Estimates from a network trained on simulations for real and hypothetical materials (not calculations):

ML-r2SCAN gives CuCo₂Mg₂ (space group Immm) a magnitude of the spin polarization at the Fermi level of 1.5 %.